compound, symmetry, system, theory, remark, result
SrZr0.75Sn0.25O3/NaSbO3 on KNbO3(001), -, -, an ML model of a dielectric-dependent hybrid with spin–orbit coupling, this method failed a lab check, hole barrier from the first layer into the second 0.09 eV
Na3Al3BiHSe8, "P-1, no. 2", -, ML-r²SCAN, -, estimated band gap 2.16 eV
PbF2, "Fm-3m, no. 225", interstitial phosphorus (P_{i}), "an ML model of the study of a defect (r2SCAN+rVV10, against HSE06's band edges)", further charges may be stable, "defect's formation energy in mid-gap, under the growth that favours it 4.00 eV"
Pb5SnS6, "P-3m1, no. 164", -, ML-HSE06+D3, -, estimated band gap 0.38 eV